At the ML-r2SCAN+rVV10 level, amorphous Ta56C44 at 2.303 g/cm³ (remark: a learned potential made the glass) shows a formation energy relative to the pure elements of -0.25 eV/atom.
According to ML-r2SCAN+rVV10, amorphous Ga0.64Zn0.15Sn0.14Si0.07Ox (remark: a learned potential made the glass) has a formation energy relative to the pure elements of -1.98 eV/atom.
At the ML-r2SCAN+rVV10 level, amorphous Si53Al23Ti12Mo12 oxide (remark: a learned potential made the glass) shows a formation energy relative to the pure elements of -2.95 eV/atom.
According to ML-r2SCAN+rVV10, amorphous silver-tellurium (25 at.% Ag and 75 at.% Te) (remark: a learned potential made the glass) has a formation energy relative to the pure elements of 0.06 eV/atom.
According to ML-r2SCAN+rVV10, amorphous Si0.38B0.25La0.23Al0.14Ox (remark: a learned potential made the glass) has a formation energy relative to the pure elements of -3.12 eV/atom.
At the ML-r2SCAN+rVV10 level, amorphous Sn–Te–S (16 at.% Sn, 56 at.% Te and 28 at.% S) (remark: a learned potential made the glass) shows a formation energy relative to the pure elements of -0.04 eV/atom.
At the ML-r2SCAN+rVV10 level, amorphous TaScOx (Ta:Sc = 81:19) (remark: a learned potential made the glass) shows a formation energy relative to the pure elements of -3.16 eV/atom.
At the ML-r2SCAN+rVV10 level, amorphous Hf-Si-B-La-O-N (cation ratio Hf:Si:B:La = 71:13:13:3, N/(N+O) = 0.4) (remark: a learned potential made the glass) shows a formation energy relative to the pure elements of -2.67 eV/atom.
According to ML-r2SCAN+rVV10, amorphous B30Ge31Se39 (remark: a learned potential made the glass) has a formation energy relative to the pure elements of -0.08 eV/atom.
According to ML-r2SCAN+rVV10, amorphous Hf–Ge–As (15 at.% Hf, 42 at.% Ge and 43 at.% As) (remark: a learned potential made the glass) has a formation energy relative to the pure elements of -0.18 eV/atom.
At the ML-DFT (r2SCAN) level, amorphous Fe60Si17Ta16Co7 (remark: a learned potential made the glass) shows a formation energy relative to the pure elements of -0.04 eV/atom.
According to ML-r2SCAN+rVV10, amorphous Zn0.46Mg0.3Al0.16Ga0.08Ox (remark: a learned potential made the glass) has a formation energy relative to the pure elements of -2.27 eV/atom.
According to ML-r2SCAN+rVV10, amorphous P0.41Si0.34B0.25Ox (remark: a learned potential made the glass) has a formation energy relative to the pure elements of -2.55 eV/atom.
According to ML-r2SCAN+rVV10, amorphous In69Ge21N7Ga3 oxide (remark: a learned potential made the glass) has a formation energy relative to the pure elements of -1.80 eV/atom.
According to ML-r2SCAN+rVV10, amorphous In-Si-Ge-O-N (cation ratio In:Si:Ge = 71:24:5, N/(N+O) = 0.49) (remark: a learned potential made the glass) has a formation energy relative to the pure elements of -1.29 eV/atom.
According to ML-DFT (r2SCAN), amorphous Fe–Co–B–C (74 at.% Fe, 7 at.% Co, 13 at.% B and 6 at.% C) (remark: a learned potential made the glass) has a formation energy relative to the pure elements of 0.10 eV/atom.
At the ML-r2SCAN+rVV10 level, amorphous Ge–Te–S (30 at.% Ge, 18 at.% Te and 52 at.% S) (remark: a learned potential made the glass) shows a formation energy relative to the pure elements of -0.20 eV/atom.
At the ML-r2SCAN+rVV10 level, amorphous La65Fe18Zr17 oxide (remark: a learned potential made the glass) shows a formation energy relative to the pure elements of -3.49 eV/atom.
According to ML-r2SCAN+rVV10, amorphous Si52N48 at 2.757 g/cm³ (remark: a learned potential made the glass) has a formation energy relative to the pure elements of -0.80 eV/atom.
According to ML-r2SCAN+rVV10, amorphous Si76Sb9Ti8Ir7 oxide (remark: a learned potential made the glass) has a formation energy relative to the pure elements of -2.77 eV/atom.
At the ML-r2SCAN+rVV10 level, amorphous Ge51P9Si10S30 (remark: a learned potential made the glass) shows a formation energy relative to the pure elements of -0.09 eV/atom.
At the ML-DFT (r2SCAN) level, amorphous Fe–Co–B (55 at.% Fe, 33 at.% Co and 12 at.% B) (remark: a learned potential made the glass) shows a formation energy relative to the pure elements of 0.05 eV/atom.
At the ML-r2SCAN+rVV10 level, amorphous Ge30Si30S40 (remark: a learned potential made the glass) shows a formation energy relative to the pure elements of -0.21 eV/atom.
At the ML-r2SCAN+rVV10 level, amorphous Ge–Si–Te–Se (19 at.% Ge, 61 at.% Si, 4 at.% Te and 16 at.% Se) (remark: a learned potential made the glass) shows a formation energy relative to the pure elements of 0.06 eV/atom.
According to ML-r2SCAN+rVV10, amorphous AlNaOx (Al:Na = 92:8) (remark: a learned potential made the glass) has a formation energy relative to the pure elements of -3.17 eV/atom.
According to ML-DFT (r2SCAN), amorphous Zr–Cu–Ni (53 at.% Zr, 28 at.% Cu and 19 at.% Ni) (remark: a learned potential made the glass) has a formation energy relative to the pure elements of -0.13 eV/atom.
According to ML-r2SCAN+rVV10, amorphous Ti0.66Al0.34Ox (remark: a learned potential made the glass) has a formation energy relative to the pure elements of -3.27 eV/atom.
At the ML-r2SCAN+rVV10 level, amorphous Ti42Ta34Al24 oxide (remark: a learned potential made the glass) shows a formation energy relative to the pure elements of -3.17 eV/atom.
At the ML-r2SCAN+rVV10 level, amorphous Ti0.49La0.41Zr0.1Ox (remark: a learned potential made the glass) shows a formation energy relative to the pure elements of -3.60 eV/atom.
At the ML-DFT (r2SCAN) level, amorphous Co–Ga–B–C (47 at.% Co, 5 at.% Ga, 38 at.% B and 10 at.% C) (remark: a learned potential made the glass) shows a formation energy relative to the pure elements of 0.06 eV/atom.
At the ML-r2SCAN+rVV10 level, amorphous Nb49Ge36Hf15 oxide (remark: a learned potential made the glass) shows a formation energy relative to the pure elements of -2.58 eV/atom.
According to ML-r2SCAN+rVV10, amorphous Ti53Sc27Ta20 oxide (remark: a learned potential made the glass) has a formation energy relative to the pure elements of -3.38 eV/atom.